Estimates for ideal, clean interfaces

I4/mmm Ba$_{3}$In$_{2}$O$_{6}$(001)/P6$_{3}$/mmc SrAgP(10$\bar{1}$0) stack by ML-estimated r2SCAN+rVV10 -> work of interfacial separation 0.8 J/m^2
Pm$\bar{3}$m TbHg(100)/P$\bar{6}$m2 ZrTe(10$\bar{1}$0) stack by ML-estimated r2SCAN+rVV10 -> work of interfacial separation 1.8 J/m^2
Pnnm CuSe$_{2}$(010)/Pm$\bar{3}$m MgPd(110) stack by ML-estimated r2SCAN+rVV10 -> work of interfacial separation 1.6 J/m^2
P6$_{3}$/mmc WB$_{2}$(0001)/I4/mmm Ba$_{4}$As$_{2}$O(001) stack by ML-estimated r2SCAN+rVV10 (remark: this method failed a lab check: work of separation) -> work of interfacial separation 1.6 J/m^2